Calculated results with some random noise added

Si, pair made of a substitutional gold atom and an interstitial sodium atom (Au$_{Si}$–Na$_{i}$) by approximate HSE => (+/0) thermodynamic transition level above the valence band edge 0.88 eV
monoclinic HfO$_2$, pair made of an indium-on-hafnium substitution and a silicon-on-hafnium substitution (In$_{Hf}$–Si$_{Hf}$) by approximate HSE (remark: some electrons of In_Hf–Si_Hf(-2) may be the host's own) => (−/2−) thermodynamic transition level above the valence band edge 5.21 eV
α-Al$_2$O$_3$, pair made of a fluorine-on-oxygen substitution and a fluorine-on-oxygen substitution (F$_{O}$–F$_{O}$) by approximate HSE => (2+/0) thermodynamic transition level above the valence band edge 6.78 eV
4H-SiC (space group P6$_3$mc), pair made of a boron-on-silicon substitution and a germanium-on-silicon substitution (B$_{Si}$–Ge$_{Si}$) by approximate HSE (remark: at or just beyond a band edge in HSE06) => (+/0) thermodynamic transition level above the valence band edge 0.08 eV
wurtzite GaN (space group P63mc), As on N's site next to interstitial N by approximate HSE (remark: As_N–N_i(-1) is lower with its parts further apart) => acceptor ionization energy (0/−) 2.89 eV
HfZrO4 (space group Pc), Al on Hf's site next to Al on Zr's site, an ordered alloy by approximate HSE (remark: the host may rearrange around Al_Hf–Al_Zr(0)) => (0/2−) thermodynamic transition level above the valence band edge 1.47 eV
monoclinic ZrO$_2$ (space group P2$_1$/c), pair made of a fluorine-on-oxygen substitution and a hafnium-on-zirconium substitution (F$_{O}$–Hf$_{Zr}$) by approximate HSE => (+/0) thermodynamic transition level above the valence band edge 4.79 eV
wurtzite AlN (space group P63mc), Sc on Al's site next to Zr on Al's site by approximate HSE => (+/0) thermodynamic transition level above the valence band edge 3.85 eV